In place of calculations or measurements, all entries below give a machine-learned model's estimate of what the named method would yield. Some random noise has been added.

ML-estimated r2SCAN+rVV10 | the Sr(111)/W-ended WC(0001) (tungsten carbide structure) junction incorporating 1.0e15 atoms/cm² of H (remark: this method has passed no lab check, and failed one on pairs that react) | relaxed work of adhesion | 1.6 J/m2
Using ML-estimated r2SCAN+rVV10, we find that the relaxed work of separation for an interface holding H at a dose of 9.4e14 cm^-2 between Ag(001) and Ru-ended caesium chloride-type RuSi(111) (remark: this method has passed no lab check, and failed one on pairs that react) is 2.07 J/m².
In ML-estimated r2SCAN, the film-substrate work of separation (including relaxation, with the impurity remaining on the surface where it is more stable) associated with a film of Cu(111) on ilmenite-type ZnTiO3(0001) with F at 4.5 atoms per nm² at the interface (remark: not checked against measurements) is 0.31 J/m².
Property: relaxed separation work; system: CuAu(101) in contact with Ti-ended TiB2(0001) (aluminium diboride structure) across an interface containing Mg at a dose of 4.2e14 cm^-2 (remark: not checked against measurements); ML-estimated r2SCAN value: 3.08 J/m².
For the impurity-modified work of separation for the Bi(0001)/In2O3(110) (bixbyite structure) interface after the addition of 8.3e14 atoms/cm² of Zr (remark: not checked against measurements), the ML-estimated r2SCAN value is 1.1 J/m².
Within ML-estimated r2SCAN+rVV10, the interfacial work of separation for Rh(001) on La2O3(0001) (A-type sesquioxide structure) with 6.5e14 Cl atoms per square centimetre trapped beneath the film (remark: this method failed a lab check: a work of adhesion's change between two substrates) comes to about 0.70 J/m².
Here the separation energy per unit area (after relaxation, impurity kept on the side that minimizes the energy) for an interface holding 6.3 atoms of B per square nanometre between Au(111) and BaO-ended cubic perovskite-type BaZrO3(001) (remark: not checked against measurements) is given by ML-estimated r2SCAN as about 1.88 J/m².
